Estimated by a model fitted to DFT

ML-predicted HSE06 run on bixbyite In2O3 (Ia-3), Sr occupying one In site and B substituting for In on neighbouring sites finished: binding energy, neutral complex from neutral partners = 1.12 eV
ML-estimated HSE06 run on wurtzite BeO, first-neighbour pair formed by substitutional Ga on the Be site and Cu occupying one Be site finished: binding energy (positive if they attract) (Cu_Be(-1) + Ga_Be(+1) → Cu_Be–Ga_Be(0)) = 0.75 eV
surrogate HSE06 run on wurtzite GaN (P63mc), nearest-neighbour configuration of the Hf_Ga substitutional defect and a single Li atom replacing Ga (remark: shallow levels aren't counted) finished: transition level above valence band (0/-1) = 0.73 eV
surrogate HSE06 run on crystalline InGaZnO4, with Ga and Zn ordered in rows, single O vacancy immediately neighbouring the Na_In substitutional defect (remark: shallow levels aren't counted) finished: depth of the +1/0 level below the CBM = 2.66 eV
ML-estimated HSE06 run on alpha-Al2O3 (R-3c), Sr replacing an Al atom next to interstitial Al finished: energy released by the reaction Sr_Al(-1) + Al_i(+3) → Sr_Al–Al_i(+2) = 2.06 eV
ML-HSE06 run on ZnTe, Sb atom at an interstitial site [+3], zinc-blende finished: activation energy for migration = 1.14 eV
ML-estimated HSE06 run on 4H-SiC, Cl_C-Zn_Si pair finished: binding energy (attraction positive) for Cl_C(+2) + Zn_Si(-2) → Cl_C–Zn_Si(0) = 3.2 eV
surrogate HSE06 run on monoclinic ZrO2, complex of substitutional strontium on the zirconium sublattice and a N_i interstitial finished: binding energy (positive if they attract) (Sr_Zr(-2) + N_i(+2) → Sr_Zr–N_i(0)) = 1.44 eV
surrogate HSE06 run on bulk hexagonal BN, single Mg atom replacing B with a vacancy on the B sublattice as its nearest neighbour finished: binding energy (positive if they attract) (Mg_B(-1) + v_B(-1) → Mg_B–v_B(-2)) = 1.32 eV
surrogate HSE06 run on monoclinic HfO2, complex of a Br_O substitution and interstitial Cr finished: neutral complex dissociation energy = 1.11 eV
ML-predicted HSE06 run on zinc-blende SiGe (F-43m), Se-on-Si substitution in the first coordination shell of the Re-on-Si substitution, an ordered alloy (remark: shallow levels aren't counted) finished: +1/0 ionization level above the VBM = 0.77 eV
ML-predicted HSE06 run on diamond cubic Si (Fd-3m), copper interstitial beside a scandium atom occupying a silicon site finished: complex binding energy, Sc_Si(-1) + Cu_i(+1) → Sc_Si–Cu_i(0) = 0.8 eV
ML-predicted r2SCAN run on SnO (P4/nmm), Co migration by the interstitial mechanism, tetragonal, charge +3 finished: long-range migration barrier = 1.06 eV
estimated HSE06 run on rhombohedral LaAlO3 (R-3c), first-neighbour pair formed by a single O vacancy and the Sc-on-Al substitution finished: binding energy in the neutral charge state = 0.21 eV
ML-estimated r2SCAN run on SnO2 (P42/mnm), Nb_i, q = +2, rutile finished: migration barrier = 1.33 eV
surrogate HSE06 run on cubic GaAs, substitutional C on the As sublattice paired with substitutional Re on the Ga sublattice (remark: shallow levels aren't counted) finished: position of the 0/-1 level above the VBM = 1 eV
ML-estimated r2SCAN run on AlAs, La_Al with a neighbouring V_Al with charge -3, zinc-blende finished: kinetic barrier to long-range diffusion = 2.39 eV
estimated DFT-HSE06 run on cubic boron arsenide, substitutional Sn on the B site next to vanadium at an interstitial site finished: complex binding energy (> 0 is attractive) for Sn(B)⁺ + vanadium(i)⁰ -> (Sn(B)–vanadium(i))⁺ = 0.2 eV
ML-estimated HSE06 run on α-quartz SiO2, nearest-neighbor pair of interstitial H and Al on the Si site (remark: shallow levels aren't counted) finished: energy of the +1/0 transition above the valence band top = 0.15 eV
estimated HSE06 run on MgO (Fm-3m), interstitial Ni atom paired with Se substituting for O at nearest-neighbour distance (remark: shallow levels aren't counted) finished: (+1/0) level measured from the valence band maximum = 4.06 eV
surrogate HSE06 run on Hf0.5Zr0.5O2 in hafnia's polar orthorhombic form, with Hf and Zr in alternate (001) planes, Ge_Zr-La_Zr pair (remark: shallow levels aren't counted) finished: transition level above valence band (+2/+1) = 0.42 eV
ML-HSE06 run on zinc-blende InP, In monovacancy directly beside one Ni atom in an interstitial position (remark: shallow levels aren't counted) finished: location of ε(+1/0) above the valence band edge = 0.16 eV
ML-estimated hybrid DFT (HSE06) run on cubic diamond (carbon), complex of Cr in an interstitial position and vanadium in an interstitial position finished: E_bind for Crᵢ[+] + vanadiumᵢ[0] → (Crᵢ-vanadiumᵢ)[+] (isolated defects minus complex) = 3.12 eV
ML-predicted r2SCAN run on ZnO, Ti_Zn with a neighbouring V_Zn with charge 0, wurtzite finished: migration barrier = 1.56 eV